Surrogate-model predictions

Calculations on migration of the tungsten interstitial in 4H-SiC (P6$_3$mc, no. 186) (q = +1) with ML-predicted r2SCAN yield a migration barrier of 2.4 eV.
Calculations on migration of the magnesium interstitial in polar orthorhombic HfO$_2$ (Pca2$_1$, no. 29) (q = 0) with surrogate HSE06 yield a migration barrier of 1.84 eV.
With surrogate HSE06, we obtain for migration of the chlorine interstitial in MgO (q = -1) a migration barrier of 1.41 eV.
Calculations on migration of the yttrium interstitial in zinc-blende ZnS (F$\bar{4}$3m, no. 216) (q = +3) with ML-HSE06 yield a migration barrier of 1.44 eV.
With ML-estimated r2SCAN, we obtain for migration of the tellurium interstitial in rhombohedral YOF (R$\bar{3}$m, no. 166) (q = +6) a migration barrier of 3.26 eV.
With estimated HSE06, we obtain for vacancy-mediated chlorine diffusion on the arsenic sublattice in GaAs (q = +1) a migration barrier of 2.63 eV.
With ML-estimated HSE06, we obtain for migration of the bismuth interstitial in zircon-type HfSiO$_4$ (I4$_1$/amd, no. 141) (q = +1) a migration barrier of 0.52 eV.
Calculations on migration of the boron interstitial in rutile GeO$_2$ (P4$_2$/mnm, no. 136) (q = +3) with ML-HSE06 yield a migration barrier of 1.02 eV.
With ML-predicted HSE06, we obtain for vacancy-mediated arsenic diffusion on the nitrogen sublattice in AlN (q = -1) a migration barrier of 5.02 eV.
With ML-predicted r2SCAN, we obtain for migration of the cadmium interstitial in Si (q = 0) a migration barrier of 0.84 eV.
Calculations on Cl migration by the vacancy mechanism in Sc2O3 (Ia-3) (bixbyite, on O's site, paired with a vacancy of O, charge +3) with ML-predicted r2SCAN yield a migration barrier of 1.76 eV.
Calculations on Ba migration by the interstitial mechanism in BAs (F-43m) (zinc-blende, charge +2) with surrogate HSE06 yield a migration barrier of 1.81 eV.
Calculations on F migration by the interstitial mechanism in SrTiO3 (I4/mcm) (tetragonal, charge -1) with estimated r2SCAN yield a migration barrier of 1.05 eV.
Calculations on migration of the chromium interstitial in rutile SnO$_2$ (P4$_2$/mnm, no. 136) (q = +1) with ML-estimated r2SCAN yield a migration barrier of 0.44 eV.
Calculations on Se migration by the vacancy mechanism in GaN (P63mc) (wurtzite, on N's site, paired with a vacancy of N, charge +2) with ML-predicted r2SCAN yield a migration barrier of 4.32 eV.
With surrogate r2SCAN, we obtain for vacancy-mediated carbon diffusion on the oxygen sublattice in zircon-type ZrSiO$_4$ (I4$_1$/amd, no. 141) (q = -2) a migration barrier of 3.91 eV.
Calculations on migration of the copper interstitial in wurtzite BeO (P6$_3$mc, no. 186) (q = +2) with ML-predicted r2SCAN yield a migration barrier of 0.93 eV.
Calculations on Sn migration by the vacancy mechanism in TiC (Fm-3m) (rock-salt, on Ti's site, paired with a vacancy of Ti) with ML-r2SCAN yield a migration barrier of 5.29 eV.
Calculations on migration of the beryllium interstitial in zinc-blende BN (F$\bar{4}$3m, no. 216) (q = +2) with ML-estimated HSE06 yield a migration barrier of 1.6 eV.
Calculations on C migration by the interstitial mechanism in In2O3 (Ia-3) (bixbyite, charge -2) with ML-predicted r2SCAN yield a migration barrier of 1.94 eV.
Calculations on migration of the tantalum interstitial in GaSb (q = +2) with estimated HSE06 yield a migration barrier of 1.58 eV.
With surrogate HSE06, we obtain for I migration by the vacancy mechanism in AlAs (F-43m) (zinc-blende, on As's site, paired with a vacancy of As, charge -1) a migration barrier of 2.9 eV.
Calculations on migration of the gallium interstitial in Ge (q = -1) with estimated r2SCAN yield a migration barrier of 0.82 eV.
Calculations on migration of the iodine interstitial in cuprite Cu$_2$O (Pn$\bar{3}$m, no. 224) (q = +3) with ML-r2SCAN yield a migration barrier of 0.8 eV.
Calculations on migration of the fluorine interstitial in Ag with surrogate r2SCAN yield a migration barrier of 0.32 eV.
Calculations on Fe migration by the vacancy mechanism in ZnTe (F-43m) (zinc-blende, on Zn's site, paired with a vacancy of Zn, charge -3) with surrogate r2SCAN yield a migration barrier of 1.23 eV.
With estimated HSE06, we obtain for migration of the iodine interstitial in β-Ga$_2$O$_3$ (C2/m, no. 12) (q = +3) a migration barrier of 0.98 eV.
Calculations on migration of the molybdenum interstitial in ordered zinc-blende In$_{0.5}$Ga$_{0.5}$As (P$\bar{4}$m2, no. 115) (q = 0) with ML-r2SCAN yield a migration barrier of 0.74 eV.
Calculations on vacancy-mediated arsenic diffusion on the oxygen sublattice in α-quartz SiO$_2$ (P3$_2$21, no. 154) (q = +1) with ML-estimated HSE06 yield a migration barrier of 3.97 eV.
With estimated r2SCAN, we obtain for vacancy-mediated copper diffusion on the carbon sublattice in rock-salt TaC (Fm$\bar{3}$m, no. 225) a migration barrier of 4.11 eV.
With ML-predicted r2SCAN, we obtain for vacancy-mediated tellurium diffusion on the nitrogen sublattice in orthorhombic Si$_2$N$_2$O (Cmc2$_1$, no. 36) (q = -2) a migration barrier of 4.59 eV.
With ML-estimated HSE06, we obtain for Fe migration by the interstitial mechanism in ZnO (P63mc) (wurtzite, charge +3) a migration barrier of 0.86 eV.